- Sr3In8Cu4Ag (Fmm2): ML-r2SCAN ε$_{2}$^inter(0.75 eV) 49.5
- SrCu4In (F-43m): ML-r2SCAN K 85 GPa
- ZnBrCl (P21/m): ML-r²SCAN+rVV10 shifted to the HSE06 gap α$_{dir}$(589 nm) 0.0 per μm
- CoY$_{6}$SiGeS$_{14}$ (No. 15): ML-r²SCAN and HSE06 elastic constant C$_{44}$ 38.7 GPa
- ScInO$_{3}$ (No. 148), absolute temperature 300 K: ML-r2SCAN % of heat-carrying phonon scattering from 4ph processes 3.13
- AgNaFrF$_{6}$ (No. 5): ML-r²SCAN shifted to the HSE06 gap optical birefringence at 589 nm 0.119
- InZr$_{2}$Sb$_{2}$ (No. 107): ML-r2SCAN E$_{coh}$ per atom 4.36 eV per atom
- Lu$_{2}$O$_{2}$TiN$_{2}$ (No. 164): ML-r²SCAN shifted to the HSE06 gap α$_{dir}$(589 nm) 0.0 per μm